Machine-learning estimates, not calculations

P42/mnm CrO2(110) on I4/m Ga2Te5(100) / estimated r2SCAN+rVV10 (remark: this method failed a lab check: work of separation) / work of interfacial separation: 0.54 J/m2
NdOBr(001) (P4/nmm)/ZnAl2O4(100) (Fd-3m) / estimated r2SCAN+rVV10 / work of interfacial separation: 1.13 J/m2
TiGa3(112) (I4/mmm)/V6Si5(010) (Ibam) / estimated r2SCAN+rVV10 / work of interfacial separation: 3.25 J/m2
ScS(100) (Fm-3m)/NaMgF3(001) (Pnma) / estimated r2SCAN+rVV10 (remark: this method failed a lab check: work of separation) / work of interfacial separation: 0.62 J/m2